a-Al0.48Si0.27Y0.16B0.09O0.65N0.65 was studied in ML-r²SCAN+rVV10 (remark: a learned potential made the glass), where its average cation coordination number equals 4.4.
Within ML-DFT (r2SCAN), trigonal Sc2Ag3Zn4 (P-3m1, trigonal) is found to have an interband contribution to ε_2 at 3 eV of 11.
Mn4Ni6Au3Se6S11 (Fdd2) was studied in ML-r²SCAN+rVV10, where its average interband contribution to Im(ε) in the 800–2500 nm range equals 16.
monoclinic Na6Ta2In3Te24Mo (C2/m, monoclinic) was studied in ML-DFT (r2SCAN), where its stiffness matrix element C66 equals 11 GPa.
Within ML-DFT (r2SCAN), Zr2FeCuBi2 (I-42d) is found to have a largest gap in the vibrational density of states (VDOS) of 10 cm-1.
Within ML-DFT (r2SCAN), orthorhombic YNb3O6 (Pnnm, orthorhombic) is found to have a predicted direct gap E_g^dir of 1.6 eV.
Within ML-DFT (r2SCAN), tetragonal Pd2ScRu2 (P4/mbm, tetragonal) is found to have a Fermi-level density of states of 0.7 per eV per atom.
monoclinic C10H6AgVO2 (C2/c, monoclinic) was studied in ML-r²SCAN+rVV10, where its density of states effective mass of holes equals 7 m_0.
orthorhombic La3Pd3Zn (Cmcm, orthorhombic) was studied in ML-DFT (r2SCAN), where its interband contribution to ε_2 at 3 eV equals 9.
Within ML-DFT (r2SCAN), tetragonal Co2Ir2N (I4/mmm, tetragonal) is found to have a D_calc of 15 g/cm3.
orthorhombic Y3MgGa (Cmcm, orthorhombic) was studied in ML-DFT (r2SCAN), where its lowest volume plasmon energy E_p equals 12 eV.
tetragonal Li2La2AlZn3Si2 (P4/mmm, tetragonal) was studied in ML-DFT (r2SCAN), where its position of the reflectivity dip equals 592 nm.
monoclinic Sn6TeSe2As3 (C2/m, monoclinic) was studied in ML-DFT (r2SCAN), where its root mean square (RMS) electron velocity on the Fermi surface equals 8 ×10⁵ m/s.
monoclinic C4H5RaN2O4P (P2_1/c, monoclinic) was studied in ML-r²SCAN+rVV10, where its predicted slope of E_g versus the natural logarithm of volume equals 1.4 eV.
Cu2ZnGeTe2S2 (C2) was studied in ML-r²SCAN shifted to the HSE06 gap, where its direct absorption onset at α = 1 μm⁻¹ equals 1.0 eV.
rhombohedral Bi6WO12 (R-3, rhombohedral) was studied in ML-r²SCAN+rVV10, where its DOS-weighted average phonon frequency ω_av equals 277 cm-1.